Estimated by a model fitted to DFT

zinc-blende GaAs, Mg at a site normally held by Ga in the first coordination shell of a single Fe interstitial by ML-estimated HSE06 -> complex binding energy, Mg_Ga(-1) + Fe_i(0) → Mg_Ga–Fe_i(-1) 0.18 eV
monoclinic HfO2, interstitial Be immediately neighbouring the P_O substitutional defect by estimated HSE06 -> pair binding energy for a Fermi level at the conduction band's bottom 0.22 eV
silicon, F_i-Na_i pair by ML-HSE06 -> pair binding energy for a Fermi level at mid-gap 0.35 eV
3C-SiC, antimony at a carbon site beside phosphorus substituting for silicon by surrogate HSE06 -> association energy for P_Si(+1) + Sb_C(+1) + e⁻ → P_Si–Sb_C(+1) -0.11 eV
β-Ga2O3, germanium replacing a gallium atom paired with niobium substituting for gallium by surrogate HSE06 -> energy released by the reaction Ge_Ga(+1) + Nb_Ga(0) → Ge_Ga–Nb_Ga(+1) 0.03 eV